Estimated by a model fitted to DFT

alpha-quartz SiO2, Hf_Si-S_O pair; ML-HSE06 (remark: shallow levels aren't counted); +3/+2 ionization level above the VBM 0.47 eV
zinc-blende ZnTe, -1 state of interstitial Co; estimated r2SCAN; diffusion barrier 0.56 eV
cuprite Cu2O, interstitially diffusing Cr [+1]; ML-estimated r2SCAN; migration barrier 0.5 eV
polar orthorhombic HfO2, Re on Hf's site next to Sn on Hf's site; ML-estimated HSE06; equilibrium binding energy at mid-gap 0.1 eV
diamond cubic Si (space group Fd-3m), first-neighbour pair formed by the Na interstitial and the C_i defect; ML-predicted HSE06; neutral complex dissociation energy 1.2 eV
crystalline InGaZnO4, with Ga and Zn ordered in rows, Si_Zn substitutional defect directly beside a single In vacancy; surrogate HSE06; binding energy in the neutral charge state 4.88 eV
zinc-blende GaAs, 1NN complex of one Hf atom in place of a host Ga atom with F substituting for As; estimated HSE06; E_B (neutral) 1 eV
4H-SiC, vanadium substitutional on Si neighboring a Ge substitutional on C; ML-predicted HSE06 (remark: shallow levels aren't counted); (+1/0) donor level above the valence band 1.3 eV
bixbyite In2O3, complex of W substituting for In and a Cu interstitial; ML-estimated HSE06 (remark: shallow levels aren't counted); ε(+3/+2) − E_V 2.33 eV
wurtzite GaN, 1NN complex of substitutional Ti on the Ga site with Ca at a site normally held by Ga; ML-HSE06; charge-conserving binding energy for Ca_Ga(-1) + Ti_Ga(+1) → Ca_Ga–Ti_Ga(0) 0.73 eV
bixbyite Y2O3, Al on Y's site next to Sb on Y's site; ML-estimated HSE06 (remark: shallow levels aren't counted); -2/-3 level, VBM-referenced 5.5 eV
wurtzite AlN, Cl on N's site next to Li on Al's site; ML-predicted HSE06; Fermi-level-dependent binding energy at mid-gap 3.23 eV
zinc-blende SiGe (space group F-43m), P on Si's site next to interstitial Cu, an ordered alloy; ML-estimated HSE06; fixed-charge binding energy for P_Si(+1) + Cu_i(+1) → P_Si–Cu_i(+2) -0.28 eV
β-Ga2O3, I_int carrying total charge +3; estimated r2SCAN; migration barrier 0.96 eV
HfZrO4 (space group Pc), P on Hf's site next to Sc on Hf's site, an ordered alloy; ML-HSE06; binding energy (positive if they attract) (between neutral defects) 4.08 eV
fcc Pt, Pt-site Co with an adjacent Pt vacancy; ML-r2SCAN; long-range migration barrier 1.24 eV